Machine-learning estimates, not calculations

Compound & Space group & Case & Theory & Remark & Result \\
\hline
monoclinic ZrO2 & P21/c & H_i-Na_i complex & ML-HSE06 & shallow levels aren't counted & ε(+2/0) referenced to the valence band edge 3.73 eV \\
CuAu-I ordered InGaAs2 & P-4m2 & one Ca atom in place of a host Ga atom directly beside the Co_i defect, an ordered alloy & ML-estimated HSE06 & - & pair binding energy at total charge +1 0.75 eV \\
bixbyite In2O3 & - & single Ta atom replacing In immediately neighbouring Ta substituting for In & ML-HSE06 & - & binding energy of the complex formed via Ta_In(+2) + Ta_In(+2) → Ta_In–Ta_In(+4) -1.13 eV \\
rutile GeO2 & - & As_Ge-W_Ge pair & estimated HSE06 & - & binding energy (positive if they attract) (As_Ge(+1) + W_Ge(0) + e⁻ → As_Ge–W_Ge(0)) 0.75 eV \\
HfO2 & P21/c & diffusing N interstitials with charge +3, monoclinic & ML-estimated r2SCAN & - & rate-limiting migration barrier 1.91 eV \\
β-Ga2O3 & - & Nb substituting for Ga and one Te atom in place of a host O atom on neighbouring sites & estimated HSE06 & - & charge-conserving binding energy for Nb_Ga(+2) + Te_O(+2) → Nb_Ga–Te_O(+4) -0.9 eV \\
alpha-quartz SiO2 & P3221 & nearest-neighbour configuration of interstitial K and one Na atom in place of a host Si atom & surrogate HSE06 & shallow levels aren't counted & position of the 0/-1 level above the VBM 2.7 eV \\
zinc-blende GaP & - & La_Ga-S_P complex & ML-HSE06 & - & binding energy (positive if they attract) (La_Ga(0) + S_P(+1) → La_Ga–S_P(+1)) 0.24 eV \\